Values estimated by a neural network (not simulated directly).

ML-vdW-DF-cx predicts that Ca3Nb5Si4 (I41/a) has a formation energy of -0.44 eV/atom.

ML-r²SCAN+rVV10 gives C6H16CdN2O11 (C2/c) an effective mass of a hole (m*_h) of 10.0 m₀.

ML-DFT (r2SCAN) gives BiAl7N8 (C2/m) an ε_s of 12.4.

ML-r²SCAN+rVV10 gives LaAgSnS3 (Cmcm) an estimated band gap of 1.61 eV.

ML-r²SCAN+rVV10 gives Ce(001) on ZrO2(001) (baddeleyite structure) (remark: this method failed a lab check) an ideal work of separation (W_sep) of 2.09 J/m².

ML-r²SCAN with HSE06 band edges predicts that interstitial H in Ge (Fd-3m) (in the growth that favours it most) (remark: further charges may be stable) has a defect formation energy at mid-gap of 2.07 eV.

ML-r²SCAN+U predicts that a neutral O vacancy in TiBi11W4Te4O42 (P1) (O-rich) has a formation energy E_f of 1.01 eV.

ML-DFT (r2SCAN) gives Tl on α-Ga2O3(0001) an interfacial energy σ of 1.11 J/m².

ML-hybrid DFT (HSE06) gives ZrTa2O7 (C2/c) an estimated band gap of 4.84 eV.

ML-DFT (r2SCAN) gives Ba2Ti6Zn6AgC3 (P-6) a B_0 of 83 GPa.

ML-DFT (r2SCAN) predicts that Ca4In3Ni4Sn4Bi (Cmc21) has a shear modulus G of 37.5 GPa.

ML-DFT (r2SCAN) predicts that Sr7Ca7La7TlBi8O45 (R-3) has an effective mass of a hole (m*_h) of 4.7 m₀.

ML-DFT (r2SCAN) gives Si0.75Mg0.18La0.07O1.78 glass (remark: a learned potential made the glass) an energy of formation per atom of -2.97 eV/atom.

ML-DFT (r2SCAN) gives the Sr5Al3F19 (121) surface (I4/m) an ionization potential (IP) of 8.50 eV.

ML-DFT (r2SCAN) gives CoCrPtB2 (Imm2) a formation energy of -0.23 eV/atom.

ML-r²SCAN+rVV10 predicts that C8H7NS (P21) has a shear modulus G of 4.9 GPa.